Throughout this document, values are a machine-learned model's estimates of what the named functional would produce, not calculations or measurements. Some random noise has been added.

Density functional theory with ML-HSE06 puts the neutral-state binding energy for the O monovacancy with H substituting for O as its nearest neighbour in fluorite CeO2 at 1.62 eV.
Note on Co at an interstitial site with Br on the F sublattice as its nearest neighbour in fluorite CaF2: neutral-pair binding energy (positive when the pair is more stable than its separate neutral parts) with ML-HSE06 is 0.20 eV.
The ML-HSE06 data give the binding energy for the first-neighbour pair formed by Ni substituting for Cd and the Te vacancy in zinc-blende CdTe (remark: all defects neutral) as about 1.1 eV.
The neutral binding energy (referenced to the two isolated neutral defects, positive if pairing is favoured) for the centre in ZrSiO4 (I41/amd) resulting from the capture of an extra Ni atom between lattice sites by a vacancy on the Si sublattice, according to ML-HSE06, is 10.1 eV.
Based on ML-HSE06, the defect-defect binding energy for the Bi_O substitutional defect adjacent to Sr substituting for Hf in polar orthorhombic HfO2 (remark: all defects neutral) is estimated at about 2.93 eV.
Within the ML-HSE06 approximation, the defect binding energy (pair and separate parts all uncharged, positive means bound) for a vacancy on the B sublattice and Ru substituting for B on neighbouring sites in BAs (F-43m) takes the value about 1.13 eV.
